Source of all values: a machine-learned model estimating the named method's output, not calculations or measurements. Some random noise has been added.

The entry for Sn(100) on FeSi-type CoSi(110) with 4.9 atoms/nm² of N trapped beneath the film (remark: not checked against measurements) records the surrogate r2SCAN relaxed separation energy per unit area as 1.1 J/m².
Within the surrogate r2SCAN+rVV10 approximation, the impurity-modified work of separation for Ni(111) bonded to lithium niobate-type LiTaO3(11-20) with 4.9 atoms of Ti per square nanometre in between (remark: this method failed a lab check: a work of adhesion's change between two substrates) takes the value 1.7 J/m².
The impurity-modified work of separation that surrogate r2SCAN assigns to an overlayer of In(101) on Sr-ended cubic perovskite-type SrVO3(001) with Si at a coverage of 1/4 ML at the buried interface (remark: not checked against measurements) is about 0.7 J/m².
Note on a film of Zr(0001) on Hf-ended HfB2(0001) (aluminium diboride structure) with an amount of P equivalent to 0.71 ML at the interface (remark: not checked against measurements): relaxed adhesion energy (work per area to split the interface, minimized over which surface keeps the impurity) with surrogate r2SCAN is about 3.3 J/m2.
We report the surrogate r2SCAN+rVV10 relaxed interfacial work of separation for the Au(001)/RuSi(110) (caesium chloride structure) interface after the addition of an amount of B equivalent to 2/3 ML (remark: this method has passed no lab check, and failed one on pairs that react) as 2.5 J/m².
[surrogate r2SCAN] The relaxed interfacial work of separation for TiN(001) bonded to Ta2C(01-11) (anti-CdI2 structure) with P impurities at 4.8e14 cm⁻² in between (remark: not checked against measurements) is 0.5 J/m².
In the case of Mg(0001) in contact with rock salt-type LiF(110) across an interface containing a sheet density of 7.7e14 B atoms per cm² (remark: this method failed a lab check: a work of adhesion's change between two substrates), the work of adhesion (energy per area to part the interface into relaxed surfaces, leaving the impurity where the energy is lower) from surrogate r2SCAN+rVV10 is 0.5 J/m2.
Note that the surrogate r2SCAN+rVV10 work of separation after relaxation for Rh(111) bonded to LaAlO3(10-10) (rhombohedral perovskite structure) with S at 13.6 atoms per nm² in between (remark: this method failed a lab check: a work of adhesion's change between two substrates) is 0.6 J/m2.
For W(110) on TaN-ended Ta2N(10-11) (ε-Fe2N structure) with 0.15 ML of P trapped beneath the film (remark: not checked against measurements), we find the surrogate r2SCAN relaxed work of separation to be 2.8 J/m2.
